Crystal  Symmetry  System  Functional  E_f (close antisite pair) [eV]
Rb2MgZnF6  Fm-3m, cubic  single Rb ↔ Mg site swap, charge: 0  ML-r2SCAN+rVV10  4.36
MgMo4O8  P-1  Mg and Mo on each other's sites, charge: 0  ML-r2SCAN+U  0.89
La3YPt8  R3m  La and Y on each other's sites, charge: 0  ML-DFT-r2SCAN  -0.11
RaSc2Os  R-3m, rhombohedral  single Os ↔ Ra site swap, charge: 0  ML-DFT-r2SCAN  4.33
La5Ir2O12  C2/m, monoclinic  single Ir ↔ La site swap, charge: 0  ML-DFT-r2SCAN  3.53
Li3Be2ZnAs3  P3m1, trigonal  single Be ↔ Zn site swap, charge: 0  ML-DFT-r2SCAN  -0.01
SrYAlTiO6  P42/n, tetragonal  single Al ↔ Ti site swap, charge: 0  ML-DFT-r2SCAN  0.63
Ca3Al2Ge2  Immm  Al and Ge on each other's sites, charge: 0  ML-DFT-r2SCAN  0.70
ScAl3N4  Cm  Al and Sc on each other's sites, charge: 0  ML-DFT-r2SCAN  -0.77
In3AlSb4  P-43m  Al and In on each other's sites, charge: 0  ML-r2SCAN+rVV10  -0.05
Sr3Ca8Ge3  Pnnm  Ca and Ge on each other's sites, charge: 0  ML-DFT-r2SCAN  2.05
ReFeNi2  P-1, triclinic  single Fe ↔ Ni site swap, charge: 0  ML-DFT-r2SCAN  0.08
ZnRh2SiS6  I41/amd, tetragonal  single Rh ↔ Si site swap, charge: 0  ML-r2SCAN+rVV10  2.40
Y11Tc4In9  Cmmm, orthorhombic  single In ↔ Tc site swap, charge: 0  ML-DFT-r2SCAN  1.11
LuNi3B2  P6/mmm  Lu and Ni on each other's sites, charge: 0  ML-DFT-r2SCAN  4.07
CaCu2Ag  P4/mmm, tetragonal  single Ag ↔ Cu site swap, charge: 0  ML-DFT-r2SCAN  -0.15
Y2(CN2)3  R-3c, rhombohedral  single C ↔ N site swap, charge: 0  ML-DFT-r2SCAN  2.89
BaPt3O4  Pm-3n, cubic  single Ba ↔ Pt site swap, charge: 0  ML-DFT-r2SCAN  5.53
HfTiAl2Ga2O10  Cmcm, orthorhombic  single Al ↔ Hf site swap, charge: 0  ML-DFT-r2SCAN  1.14
TiMnP  Pnma, orthorhombic  single Mn ↔ Ti site swap, charge: 0  ML-DFT-r2SCAN  2.07
Ti9In4C6  P-3m1, trigonal  single C ↔ Ti site swap, charge: 0  ML-DFT-r2SCAN  8.53
Zr3O4NF  Amm2, orthorhombic  single N ↔ O site swap, charge: 0  ML-DFT-r2SCAN  0.16
Ho2Rh7  R-3m, rhombohedral  single Ho ↔ Rh site swap, charge: 0  ML-DFT-r2SCAN  2.00
CdSnO3  R3c, rhombohedral  single Sn ↔ Cd site swap, charge: 0  ML-DFT-r2SCAN  0.54